Estimated by a model fitted to DFT

ML-predicted HSE06 gives a complex of interstitial nitrogen and a substitutional lithium impurity at the aluminum site in alpha-Al2O3 a binding energy (positive if they attract) (between neutral defects) of 4.46 eV.